{"formula": "amorphous Si41Zn23B20K16 oxide", "xc": "ML-r²SCAN+rVV10", "remark": "a learned potential made the glass", "density [g/cm³]": 2.66}
{"formula": "glassy Co₇₂Nb₂₈", "xc": "ML-DFT-r2SCAN", "remark": "a learned potential made the glass", "density [g/cm³]": 8.91}